Q: What does ML-r2SCAN give for Nd3Ta2Ti2Al3Tl (R-3m) (remark: 4f levels left out)?
A: The predicted bandgap is 0.00 eV.

Q: What does ML-HSE06 give for C8H8Br4O2S (Cc)?
A: The predicted bandgap is 4.53 eV.

Task: estimate the ML-r2SCAN result for IrTi3S (130) (Cmcm).
Answer: E_vac − EF 4.07 eV

Task: estimate the ML-r²SCAN+rVV10 with HSE06 band edges result for single-layer ZrS3 in contact with Pb(100) (remark: this method failed a lab check).
Answer: electron Schottky barrier 0.08 eV

Task: estimate the ML-r2SCAN result for Hf7MgC4N4 (R3m).
Answer: G 187 GPa

Q: What does ML-r2SCAN give for CaIrZnGe (R3m)?
A: The plasma energy is 5.00 eV.

Q: What does ML-r2SCAN give for Al7Cu2YBa2 (R-3m)?
A: The plasma energy is 3.84 eV.

Q: What does ML-r²SCAN+rVV10 give for P4_2/mnm MgF2(100)/R-3c LaAlO3(11-20) (remark: this method failed a lab check)?
A: The work of separation is 1.77 J/m².

Q: What does ML-r²SCAN+rVV10 give for Rb4PdAs2S8 (P-1) (remark: without LO-TO splitting)?
A: The highest Γ-point phonon frequency is 450 cm-1.

Task: estimate the ML-r2SCAN result for amorphous Si29Ge19Se52 (remark: a learned potential made the glass).
Answer: DC dielectric constant 10.1

Q: What does ML-r2SCAN give for BiCoMg2 (P4/mmm)?
A: The predicted bandgap is 0.00 eV.

Q: What does ML-r²SCAN+D3 give for S-Te-Ge-Si glass (31 at.% Te, 23 at.% Ge and 6 at.% Si, balance S) (remark: a learned potential made the glass)?
A: The predicted gap without tail states is 1.41 eV.

Q: What does ML-HSE06 give for Se-Si-Ge glass (21 at.% Si and 13 at.% Ge, balance Se) (remark: a learned potential made the glass)?
A: The predicted gap without tail states is 2.59 eV.

Task: estimate the ML-r2SCAN result for MnHfO (12-2) (P2_1/c).
Answer: E_vac − EF 3.55 eV

Q: What does ML-r2SCAN give for Rh2Ir13Sn6Y3 (001) (P2_1/m)?
A: The E_vac − EF is 4.48 eV.

Task: estimate the ML-r²SCAN with HSE06 band edges result for the Zr2Pd/CdZnTe2(110) interface (remark: this method failed a lab check).
Answer: electron Schottky barrier 0.34 eV

Q: What does ML-r²SCAN+rVV10 with HSE06 band edges give for P63mc AlN(11-20) on Fm-3m SrO(100), fit 2?
A: The band offset VBM(AlN) − VBM(SrO) is 1.31 eV.

Q: What does ML-r²SCAN+rVV10 give for a neutral vacant B site (Va_B) in BaBBi (Pnma) (B-rich)?
A: The formation energy E_f is 1.12 eV.

Q: What does ML-RPBE give for Pd8Si (301) (I4/mmm)?
A: The E_vac − EF is 4.89 eV.

Task: estimate the ML-r2SCAN result for Al3ZnHf2 (Cm).
Answer: ΔHf -0.44 eV atom⁻¹

Q: What does ML-r²SCAN+rVV10 give for SrCa3Sn8S20 (C2/m)?
A: The direction-averaged phonon thermal conductivity of the isotopically pure crystal at room temperature from the Boltzmann transport equation with r2SCAN is 2.27 W/mK.

Q: What does ML-RPBE give for Ta3ScPrK3O12 (10-11) (P-62m)?
A: The RPBE ΔE_ads(*H) is 0.35 eV.

Q: What does ML-r2SCAN give for V3Sc3Zr2Sb4P4 (0001) (P-31m)?
A: The specific surface energy is 0.97 J/m².

Task: estimate the ML-r²SCAN+rVV10, quasi-harmonic to first order result for ordered AgBSe1.5S0.5 (C2).
Answer: mean linear thermal expansion coefficient at room temperature from r2SCAN 8.6 ×10⁻⁶ K⁻¹